# Machine-learning estimates for possibly hypothetical materials (not first-principles results)

- Sc2SnO5 [Cmcm, orthorhombic], scandium-on-tin antisite: ML-r2SCAN with HSE06 band edges (remark: further charges may be stable) transition level above valence band (0/-1) 1.24 eV
- (100)-oriented GaV4S8 surface [F-43m, cubic]: ML-r2SCAN meta-GGA work function 5.20 eV
- tantalum (Ta) [P6/mmm, hexagonal], dilute La impurity: ML-r2SCAN meta-GGA heat of solution from its element 2.73 eV
- interface of ZnxCd1−xSe (x = 0.125) with Zn0.3125Cd0.1875Mg0.5Se0.75Te0.25 grown on Hg0.5Mg0.5Se(110): ML-HSE06 + spin-orbit coupling (remark: this method failed a lab check) electron barrier from the first layer into the second 0.74 eV
- (20-1)-oriented Y4Sc2Se9 surface [P21/c, monoclinic]: ML-r2SCAN meta-GGA ionization energy 5.87 eV
- (10-1)-oriented KSr(CO3)2 surface [C2/c, monoclinic]: ML-GGA-PBEsol surface energy 0.24 J/m2
- CsLa3Se4 [Cmmm, orthorhombic]: ML-r2SCAN+rVV10 bulk modulus 52 GPa
- LuCr4Co2B7 [Cmmm], (021) surface: ML-r2SCAN meta-GGA work function 4.26 eV
- (010)-oriented Rb2Pb2Pt2O7 surface [P-1, triclinic]: ML-r2SCAN meta-GGA ionization energy 3.25 eV
- (11-1)-oriented C14H8AgN5 surface [C2/c, monoclinic], from the bulk band edges: ML-HSE06 hybrid DFT ionization energy 5.82 eV
- ScHfIrPd [F-43m], (110) surface: an ML model of the study of adsorption in HSE06+D4 (starting from r2SCAN+rVV10's structures) adsorption energy of O by HSE06+D4 -2.25 eV
- amorphous C54W46 at 2.700 g/cm³: ML-r2SCAN+rVV10 (remark: a learned potential made the glass) Young's modulus 395 GPa
- interface of KTaO3 with BaSnO3 grown on KTaO3(001): an ML model of a dielectric-dependent hybrid + spin-orbit coupling (remark: this method failed a lab check) hole barrier from the first layer into the second 0.30 eV
- In2SiCl6 [Fm-3m, cubic]: ML-HSE06 hybrid DFT predicted band gap 3.44 eV
- Fd-3m Y2Ti2O7 (100) covered by Fm-3m Ag (100): ML-r2SCAN+rVV10 with HSE06 band edges (remark: this method failed a lab check) electron barrier 1.19 eV
- Ba4Ca2NdAgSn8O24 [Pm, monoclinic]: ML-r2SCAN meta-GGA mean lattice thermal conductivity with one isotope of each element at 300 K by the Boltzmann equation in r2SCAN 2.43 W/(m K)